Machine-learning estimates, not calculations

ZrRh3(100)/ZrTe(10-10) interface | ML-r2SCAN+rVV10 | work of separation 2.62 J/m²
NbGe2(0001)/Si(111) interface | ML-r2SCAN+rVV10 (remark: this method failed a lab check: work of separation) | work of separation 2.67 J/m²
TaAs2(10-1)/Ag(100) interface | ML-r2SCAN+rVV10 | work of separation 1.55 J/m²
Pt(110)/YScO3(100) interface | ML-r2SCAN+rVV10 (remark: this method failed a lab check: work of separation) | work of separation 1.93 J/m²
LiC(101)/Na2S(111) interface | ML-r2SCAN+rVV10 | work of separation 0.37 J/m²
Ti5Si4(101)/V(100) interface | ML-r2SCAN+rVV10 | work of separation 4.71 J/m²
Mg(0001) on HfC(001) (rock salt structure) | ML-r2SCAN+rVV10 (remark: this method has passed no lab check, and failed one on pairs that react) | work of separation 1.53 J/m²
BiOF(001)/CuCl(110) interface | ML-r2SCAN+rVV10 | work of separation 0.28 J/m²
Ru(0001) on TiSi-ended Ti5Si3(10−11) (Mn5Si3 structure) | ML-r2SCAN+rVV10 (remark: this method has passed no lab check, and failed one on pairs that react) | work of separation 4.56 J/m²
hexagonal Co(0001)/PtSn2(110) interface | ML-r2SCAN+rVV10 | work of separation 2.63 J/m²
Nb5B6(010)/CoSi2(111) interface | ML-r2SCAN+rVV10 | work of separation 4.42 J/m²
SiO2(110) [I-42d]/Ca2V2O7(101) interface | ML-r2SCAN+rVV10 | work of separation 1.65 J/m²
YB4(100)/PtIn2(111) interface | ML-r2SCAN+rVV10 | work of separation 2.09 J/m²
film of AgMg(110) on LaGaO3(010) (orthorhombic perovskite structure) | ML-r2SCAN+rVV10 (remark: this method failed a lab check: a work of adhesion's change between two substrates) | work of separation 2.43 J/m²
film of CuAu(101) on B-terminated MgB2(10−14) (aluminium diboride structure) | ML-r2SCAN+rVV10 (remark: this method has passed no lab check, and failed one on pairs that react) | work of separation 2.15 J/m²
ZnTe(110)/CuCrO2(1-102) interface | ML-r2SCAN+rVV10 | work of separation 0.76 J/m²
Hf3Ge(110)/AgTcO4(001) interface | ML-r2SCAN+rVV10 (remark: this method failed a lab check: work of separation) | work of separation 5.98 J/m²
Cu2ZnSiTe4(110)/SiC(110) [F-43m] interface | ML-r2SCAN+rVV10 | work of separation 1.06 J/m²
P-3m1 Ag2F(10-10) on Fm-3m LiH(100) | ML-r2SCAN+rVV10 (remark: this method failed a lab check: work of separation) | work of separation 1.41 J/m²
BaZrN2(001)/MgSiAs2(001) interface | ML-r2SCAN+rVV10 | work of separation 1.45 J/m²
Mn2Au(001)/PrOCl(001) interface | ML-r2SCAN+rVV10 (remark: this method failed a lab check: work of separation) | work of separation 0.45 J/m²
TaNi2(001)/BaS(100) interface | ML-r2SCAN+rVV10 (remark: this method failed a lab check: work of separation) | work of separation 1.48 J/m²
Fm-3m Al(100) on P63/mmc K3As(0001) | ML-r2SCAN+rVV10 (remark: this method failed a lab check: work of separation) | work of separation 0.52 J/m²
NbC(100)/PbF4(001) interface | ML-r2SCAN+rVV10 (remark: this method failed a lab check: work of separation) | work of separation 2.33 J/m²